CaFe2SiC (space group Cmcm), (131) surface
functional: ML-r2SCAN+rVV10
electron work function: 3.86 eV